Surrogate-model predictions

formula & symmetry & system & method & remark & (-/0) charge transition level above the VBM [eV] \\
\hline
cubic Sc$_2$O$_3$ & Ia$\bar{3}$, no. 206 & copper–copper complex (Cu$_{\mathrm{i}}$–Cu$_{\mathrm{Sc}}$) & surrogate HSE & shallow levels aren't counted & 3.14 \\